These calculated values have been blurred a little, so none is exact.

The φ_Bn for Gd on 4H-SiC(000-1) (remark: this method failed its lab check; 4f levels left out), according to approximate r²SCAN with HSE06 band edges, is about 1.98 eV.
For a system consisting of interstitial As diffusion in wurtzite aluminium nitride (q = -1), the approximate DFT-HSE06 3D migration barrier is 1.77 eV.
With exchange and correlation described by approximate DFT-HSE06, the pair binding energy (neutral pair from neutral constituents, positive means attraction) for a pair made of Cd incorporated on the Ga sublattice and Mn incorporated on the Ga sublattice in alpha-gallium mononitride is 1.28 eV.
Approximate r²SCAN+rVV10 with HSE06 band edges valence band step from WTe2 to HfS2 for monolayer WTe2 stacked on monolayer HfS2 (remark: unreliable, as it has next to no gap; this method failed a lab check: barrier for holes): about -2.5 eV.
[approximate DFT-HSE06] The pair binding energy (neutral pair from neutral constituents, positive means attraction) for a pair made of Zr incorporated on the Si sublattice and K in an interstitial position in alpha-quartz silicon(IV) oxide is 1.19 eV.
